Task: estimate the ML-RPBE result for the (111) B1 Er1 Ir3 surface (Pm-3m).
Answer: RPBE-calculated nitrogen adsorption energy ΔE_N* -0.87 eV

Q: What does an ML model of the study of adsorption in HSE06 (starting from r2SCAN's structures) give for a (1 0 0)-oriented surface of Ca$_3$ThZn$_8$As$_3$Pd$_5$ (Cmmm, orthorhombic)?
A: The HSE06-calculated sulfur adsorption energy ΔE_S is -2.04 eV.

Task: estimate the ML model of the study of adsorption in HSE06 (starting from r2SCAN's structures) result for a (1 1 1)-oriented surface of PdNi$_3$ (Pm$\bar{3}$m, cubic).
Answer: HSE06-calculated nitrogen adsorption energy ΔE_N -0.01 eV

Q: What does ML-r2SCAN give for a (1 1 1)-oriented surface of TiNi$_{14}$Sn (P4/mmm, tetragonal)?
A: The H adsorption energy (r2SCAN) is -0.81 eV.